Predictions of a model fitted to DFT.

With ML-r²SCAN+rVV10, we obtain for Bi(0001) on TiSi-ended Ti5Si3(0001) (Mn5Si3 structure) (remark: this method failed a lab check) an interfacial cleavage energy of 1.28 J m⁻².
Calculations on a film of CuAu (101) on potassium tantalate (110) with ML-r²SCAN+rVV10 with HSE06 band edges yield an electron injection barrier of -0.17 eV.
Calculations on a-In0.7Al0.12Ga0.11Sn0.07O1.535 with ML-r²SCAN (remark: a learned potential made the glass) yield a low-frequency dielectric constant of 14.8.
With ML-r²SCAN+rVV10, we obtain for Pb2Nb2O7 (Fd-3m, no. 227) a predicted band-gap energy of 1.31 eV.
Calculations on a film of platinum (111) on strontium orthotitanate (001) with ML-r²SCAN+rVV10 with HSE06 band edges yield an electron injection barrier of 1.41 eV.
Calculations on YFeAg2Ge4O12 (C2/c, no. 15) with ML-HSE yield an electronic contribution to the dielectric constant of 3.60.
Calculations on blödite-type Na2Co(SO4)2·4H2O with ML-r²SCAN+U yield a predicted band-gap energy of 3.97 eV.
With ML-r²SCAN+rVV10, we obtain for a film of zinc (0001) [P63/mmc] on PtIn2 (110) [Fm-3m] (remark: this method failed a lab check) a work of separation (WoS) of 1.43 J m⁻².
Calculations on a film of CuAu (101) on dinickel boride (101) with ML-r²SCAN+rVV10 (remark: this method failed a lab check) yield an interfacial cleavage energy of 3.23 J m⁻².
Calculations on palladium incorporated on the tantalum sublattice in LaTa3O9 (Pnma, no. 62) (under the most favorable growth conditions for the defect) with ML-r²SCAN with HSE06 band edges (remark: further charges may be stable) yield a formation energy with the Fermi level at midgap of 1.28 eV.
With ML-GGA-PBEsol, we obtain for Hf3Ti2O4 (P3m1, no. 156) a resistivity ρ at 300 K of 37.9 μΩ cm.
With ML-r²SCAN+rVV10 with HSE06 band edges, we obtain for monolayer phosphorene on Ir(100) (remark: this method failed a lab check) an electron injection barrier of 0.28 eV.
Calculations on TbTi4P5 (Immm, no. 71) with ML-GGA-PBEsol yield a resistivity ρ at 300 K of 31.4 μΩ cm.
With an ML model of the study of a defect (r²SCAN, against HSE06's band edges, with one trapped carrier's self-interaction removed), we obtain for interstitial manganese in ordered Mg0.5Zn0.5O (P3m1, no. 156) (remark: further charges may be stable) a defect formation energy at mid-gap under the most favorable growth conditions of 1.60 eV.
With ML-r²SCAN, we obtain for a neutral missing strontium atom in SrLa2O4 (Pnma, no. 62) (Sr-rich chemical potentials) an energy of formation of 7.85 eV.
Calculations on TbInSiO5 (P21/c, no. 14) with ML-r²SCAN and r²SCAN+rVV10 yield an ε(0) of 11.0.
Calculations on chlorine incorporated on the oxygen sublattice in Pb2(SO4)F2 (C2/c, no. 15) with ML-r²SCAN with HSE06 band edges (remark: further charges may be stable) yield a (0/-) CTL above the VBM of 2.47 eV.
Calculations on a-Ge14S18Sb18Te50 with ML-r²SCAN+rVV10 (remark: a learned potential made the glass) yield a modulus of elasticity in tension of 19.9 GPa.
Calculations on a film of hafnium (0001) on lithium fluoride (001) with ML-r²SCAN+rVV10 with HSE06 band edges yield an electron injection barrier of 4.86 eV.
Calculations on Pt3Sn(111) on Ta2O5(111) (B-type pentoxide structure) with ML-r²SCAN+rVV10 with HSE06 band edges yield an electron injection barrier of 1.54 eV.
Calculations on Ba2Pt6ZnSi (R-3m, no. 166) with ML-r²SCAN yield a K_0 of 115 GPa.
With ML-r²SCAN, we obtain for KBPO4F (Cc, no. 9) (300 K) a lattice thermal conductivity without isotope scattering of 2.42 W/mK.
With ML-r²SCAN, we obtain for HfIr3 on top of germanium (110) a γ_int of 0.63 J m⁻².
Calculations on a-Al0.52Zr0.31Si0.17O1.74 with ML-r²SCAN with HSE06's shift (remark: a learned potential made the glass; this method failed a lab check) yield a predicted E_Tauc of 5.56 eV.
With ML-r²SCAN, we obtain for a-Al2O3 covered by Zn3Al (remark: a learned potential made the glass) an unrelaxed work of separation of 1.06 J m⁻².
Calculations on VAu6In (P4/mmm, no. 123) with ML-r²SCAN yield a resistivity ρ at 300 K of 37.1 μΩ cm.
With ML-r²SCAN+U, we obtain for CuPdO3 (Cc, no. 9) (remark: without LO-TO splitting) a maximum zone-center phonon frequency (no LO-TO splitting) of 644 cm-1.
With ML-r²SCAN with HSE06 band edges, we obtain for S vacancy in AgHg2GaS4 (I-42m) (remark: further charges may be stable) a (0/-) CTL above the VBM of 1.25 eV.
With ML-r²SCAN, we obtain for Nb6TaPd (I4/mmm) a G of 56 GPa.
Calculations on amorphous K86P14 oxide with ML-r²SCAN+rVV10 (remark: a learned potential made the glass) yield a mass per unit volume of 3.15 g/cm^3.
Calculations on Zr2Mo3Co (P63/mmc) with ML-r²SCAN yield a resistivity ρ at 300 K of 48 μΩ cm.
With ML-r²SCAN, we obtain for diplatinum silicide on top of gallium nitride (0001) a γ_int of 1.31 J m⁻².